Estimates from a network trained on simulations for real and hypothetical materials (not calculations):

ML-r²SCAN gives InNi5SbPd7Au3 (Pmmn) an interband ε2 (5 eV) of 5.99.
ML-r2SCAN+rVV10 predicts that AgBiPtTe3 (Pnma) has an interband ε2 (5 eV) of 6.82.
ML-r²SCAN gives Ta4V3NiW12N4 (P4/mcc) an interband ε2 (5 eV) of 15.9.
ML-r²SCAN predicts that CMnFe (Imma) has an interband ε2 (5 eV) of 9.8.
ML-r²SCAN gives PrCuAl3 (I4mm) an interband ε2 (5 eV) of 7.83.
ML-r²SCAN gives Pd2Pt3Mn (P-3m1) an interband ε2 (5 eV) of 5.22.
ML-r²SCAN gives AlPt4Zn8 (I4/mmm) an interband ε2 (5 eV) of 6.87.
ML-r²SCAN predicts that Ir3Ag4Pd (Immm) has an interband ε2 (5 eV) of 4.93.
ML-r2SCAN+rVV10 gives SrLa2SbN (P4/mmm) an interband ε2 (5 eV) of 7.53.
ML-r²SCAN gives Ta8NbIn4Ir6W2 (P-4m2) an interband ε2 (5 eV) of 13.7.
ML-r2SCAN+rVV10 gives YSb (Fm-3m) an interband ε2 (5 eV) of 9.6.
ML-r²SCAN predicts that CaScAg6 (Pbcn) has an interband ε2 (5 eV) of 5.45.
ML-r²SCAN predicts that Ta2In3Ag4 (C2/m) has an interband ε2 (5 eV) of 8.12.
ML-r²SCAN gives LaPt9Ge2 (Immm) an interband ε2 (5 eV) of 7.75.
ML-r²SCAN gives LiTi2Zn3 (Ima2) an interband ε2 (5 eV) of 8.03.
ML-r²SCAN gives HfW4C5 (P63/mmc) an interband ε2 (5 eV) of 14.2.